Predictions of a model fitted to DFT for known or invented materials

When CuY2Si3 (space group P63/mmc) is calculated with ML-DFT (r2SCAN), the permittivity at 633 nm (ε1) is 4.3.
We ran ML-DFT (r2SCAN) on Zn11NiCa (space group C2/m) and found that its permittivity at 633 nm (ε1) is -10.9.